# Neural-network predictions for materials that may not exist (not simulated directly)

O-terminated diamond(111) with a Ru2B3 overlayer by ML-r2SCAN with HSE06 band edges (remark: this method failed a lab check) => Schottky barrier height for electrons 3.39 eV
Ge(100) with a RuGa overlayer by ML-r2SCAN with HSE06 band edges (remark: this method failed a lab check) => Schottky barrier height for electrons 0.65 eV
AuIn2 on c-BN(001) by ML-r2SCAN with HSE06 band edges (remark: this method failed a lab check) => Schottky barrier height for electrons 3.13 eV
6H-SiC(000-1) with a PdSn overlayer by ML-r2SCAN with HSE06 band edges (remark: this method failed a lab check) => Schottky barrier height for electrons 1.21 eV
3C-SiC(100) with a Ru2B3 overlayer by ML-r2SCAN with HSE06 band edges (remark: this method failed a lab check) => Schottky barrier height for electrons 0.59 eV
AlSb(001) with a TiP overlayer by ML-r2SCAN with HSE06 band edges (remark: this method failed a lab check) => Schottky barrier height for electrons 0.97 eV
Si(110) with a Hf2Ga3 overlayer by ML-r2SCAN with HSE06 band edges (remark: this method failed a lab check) => Schottky barrier height for electrons 0.38 eV
α-Ga2O3(0001) with an YH2 overlayer by ML-r2SCAN with HSE06 band edges (remark: this method failed a lab check) => Schottky barrier height for electrons 0.04 eV